## Ca-Mg-Zn-In compound Ca$_{2}$MgZn$_{3}$In$_{4}$ [P-4m2, tetragonal], (210) surface plane
ML-r²SCAN results
surface energy per unit area: 0.8 J m-2

## Na$_{3}$InF$_{6}$ (sodium hexafluoroindate) [Pna2$_{1}$, orthorhombic]
ML-r²SCAN results
bulk modulus K: 46 GPa

## PaCo2B6Pt9 [P4/mmm]
ML-r²SCAN results
plasma energy ħω_p: 3.6 eV

## zinc copper ruthenium sulfide (ZnCuRu$_{2}$S$_{6}$) [P1, triclinic]
ML-r²SCAN results
predicted VBM–CBM gap: 0.0 eV

## hafnium niobium selenide (HfNb$_{5}$Se$_{6}$) [C2/m, monoclinic], (100) surface plane
ML-r²SCAN results
electron work function: 4.0 eV

## Ti3Mg2OsP3 [Amm2], (140) surface
ML-r²SCAN+rVV10 results
electron work function: 3.9 eV

## amorphous Si$_{0.39}$P$_{0.32}$Lu$_{0.22}$La$_{0.07}$O$_{0.845}$N$_{0.78}$
ML-r²SCAN with HSE06's shift results
remark: a learned potential made the glass; this method failed a lab check
predicted Tauc gap: 4.8 eV

## LaZrNa [Cmcm], (041) surface
ML-r²SCAN results
electron work function: 2.9 eV

## tetragonal TeO$_{2}$(101) with a cubic Pt(100) overlayer
ML-r²SCAN+rVV10 with HSE06 band edges results
remark: this method failed a lab check
electron Schottky barrier: 2.1 eV

## Sb$_{3}$P$_{2}$Se$_{5}$O$_{5}$ [Pc, monoclinic]
ML-r²SCAN and r²SCAN+rVV10 results
static dielectric constant κ: 17

## In$_{2}$S$_{2}$BrCl [Pmm2, orthorhombic]
ML-r²SCAN+rVV10 results
effective mass (holes): 1.0 m0

## La-Pd-Al compound LaPd$_{2}$Al [P6$_{3}$/mmc, hexagonal]
ML-r²SCAN results
bulk modulus K: 91 GPa